# Surrogate-model predictions for known or invented materials

[ML-r2SCAN, quasi-harmonic to first order] K2Th2As3 (R-3m): mean linear thermal expansion coefficient at room temperature from r2SCAN = 15.6 ppm/K
[ML-r2SCAN+rVV10 with HSE06 band edges] stannite Cu2CdGeTe4 (001) on orthorhombic Sc2Te3 (001): ΔEv (Cu2CdGeTe4 relative to Sc2Te3) = -0.28 eV
[ML-r2SCAN] V2MoCo (P4/mmm): plasma energy = 4.52 eV
[an ML model of a dielectric-dependent hybrid + SOC] β-Al0.5In0.5GaO3/β-Ga2O3 on β-Al1.5Ga0.5O3(−201) (remark: this method failed a lab check): ΔEc (β-Ga2O3 relative to β-Al0.5In0.5GaO3) = 0.05 eV
[ML-r2SCAN] Er3Sc14Ir2Rh4 (P63/mmc), (10-10) face: work function Φ = 3.20 eV
[ML-r2SCAN] Th4NiVC4H2 (Pmmm): shear modulus of elasticity = 76 GPa
[ML-r2SCANh] BiNbO4 (Pnna): optical permittivity ε_opt = 5.22
[an ML model of a learned potential] amorphous silicon magnesium oxynitride (Si0.9Mg0.1O1.681N0.146): dens. = 2.34 g/cm3